Properties predicted by machine learning for materials that may not exist:

ML-DFT (r2SCAN) run on Sn4Zn3AgSr2 (P-4m2) finished: unscreened Drude plasma energy = 4.45 eV
ML-DFT (r2SCAN) run on Y4Hf7ZrGe4 (Cmmm) finished: unscreened Drude plasma energy = 2.51 eV